Crystal & Functional & Remark & Work of separation [J/m²] \\
\hline
MgCl$_{2}$(0001) (P-3m1)/Pb$_{2}$ZrTiO$_{6}$(100) (I4mm) [perovskite (110)] interface & ML-r2SCAN+rVV10 & this method failed a lab check & 0.27 \\
P63/mmc Cr2AlC(0001) on Cmcm YBO3(100) & ML-r2SCAN+rVV10 & this method failed a lab check & 1.62 \\
R-3m KErS2(0001) on Fd-3m MgAl2O4(110) & ML-r2SCAN+rVV10 & this method failed a lab check & 0.45 \\
Fd-3m Si(100) on Fm-3m YH2(111) & ML-r2SCAN+rVV10 & this method failed a lab check & 2.00 \\
P63mc MoN(10-10) on R3c ZnSnO3(11-20) & ML-r2SCAN+rVV10 & this method failed a lab check & 2.94 \\
La(0001) (P6$_{3}$/mmc)/SiTe$_{2}$(0001) (P-3m1) interface & ML-r2SCAN+rVV10 & this method failed a lab check & 2.69 \\
CoSi$_{2}$(111) (Fm-3m)/Ba$_{2}$ZrS$_{4}$(001) (I4/mmm) interface, lattice match 2 & ML-r2SCAN+rVV10 & this method failed a lab check & 0.94 \\
I41/amd YSi2(101) on P63/mmc InSe(0001), fit 2 & ML-r2SCAN+rVV10 & this method failed a lab check & 0.55 \\
ZnSnP$_{2}$(110) (I-42d)/BaTiO$_{3}$(210) (P4mm) interface & ML-r2SCAN+rVV10 & this method failed a lab check & 1.21 \\
P42/mnm MgF2(100) on Pm-3m ScF3(100) & ML-r2SCAN+rVV10 & this method failed a lab check & 1.35 \\
ThO$_{2}$(111) (Fm-3m)/NiSb(0001) (P6$_{3}$/mmc) interface & ML-r2SCAN+rVV10 & this method failed a lab check & 1.46 \\
Fe$_{3}$Al(110) (Fm-3m)/TaAs(001) (I4$_{1}$md) interface, lattice match 2 & ML-r2SCAN+rVV10 & this method failed a lab check & 4.63 \\
PdCu$_{3}$(100) (Pm-3m)/As$_{2}$O$_{5}$(101) (P2$_{1}$2$_{1}$2$_{1}$) interface & ML-r2SCAN+rVV10 & this method failed a lab check & 1.61 \\
R-3m RbPrSe2(10-14) on P21/m ZrSe3(001) & ML-r2SCAN+rVV10 & this method failed a lab check & 0.33 \\
Li(110) (Im-3m)/HfW$_{2}$(111) (Fd-3m) interface & ML-r2SCAN+rVV10 & this method failed a lab check & 2.98 \\
Ti$_{5}$Si$_{3}$(10-10) (P6$_{3}$/mcm)/NbGa$_{3}$(112) (I4/mmm) interface & ML-r2SCAN+rVV10 & this method failed a lab check & 3.78 \\
YPt$_{2}$(110) (Fd-3m)/Cu(100) (Fm-3m) interface, lattice match 4 & ML-r2SCAN+rVV10 & this method failed a lab check & 3.03 \\
NiGe(001) (Pnma)/GdTaO$_{4}$(010) (P2/c) interface & ML-r2SCAN+rVV10 & this method failed a lab check & 0.64 \\
Ti$_{3}$Al(0001) (P6$_{3}$/mmc)/Mo$_{2}$C(111) (Pbcn) interface, lattice match 2 & ML-r2SCAN+rVV10 & this method failed a lab check & 4.67 \\
GdTaO$_{4}$(001) (P2/c)/CaZn$_{2}$Bi$_{2}$(0001) (P-3m1) interface & ML-r2SCAN+rVV10 & this method failed a lab check & 0.54 \\
SrBi$_{2}$O$_{4}$(100) (C2/m)/Cu$_{2}$CdSiSe$_{4}$(010) (Pmn2$_{1}$) interface & ML-r2SCAN+rVV10 & this method failed a lab check & 0.32 \\
R-3m LiPb(10-11) on Pnma Sb2S3(100) & ML-r2SCAN+rVV10 & this method failed a lab check & 0.82 \\
F-43m BeTe(100) on Fm-3m YP(100) & ML-r2SCAN+rVV10 & this method failed a lab check & 1.13 \\
P213 PdGa(110) on P63mc MgTe(10-10) & ML-r2SCAN+rVV10 & this method failed a lab check & 1.01 \\